At the ML-r2SCAN+rVV10 with HSE06 band edges level, P-3m1 Pr2O2Se(01-11) on I-42d CuGaS2(101) (remark: 4f levels left out) shows a valence offset (film less substrate) of -0.08 eV. At the ML-r2SCAN+rVV10 with HSE06 band edges level, the CaS(100)/CaTa4O11(11-20) heterojunction shows a valence offset (film less substrate) of 2.01 eV. At the ML-r2SCAN+rVV10 with HSE06 band edges level, Fd-3m La2Hf2O7(110) on P3221 SiO2(01-11) shows a valence offset (film less substrate) of 1.60 eV. According to ML-r2SCAN+rVV10 with HSE06 band edges, the BaO2(001)/hexagonal MoS2(0001) heterojunction has a valence offset (film less substrate) of -0.17 eV.